{"compound": "Hf8Ta2NiC8", "space_group": "P4mm", "method": "ML-r²SCAN", "S-wave velocity V_S [km/s]": 3.45}
{"compound": "Cs2K4Cd3Cl12", "space_group": "#123", "system": "at 300 kelvin", "method": "ML-r2SCAN+rVV10", "C_v-weighted anharmonic phonon linewidth as % of frequency": 7.90}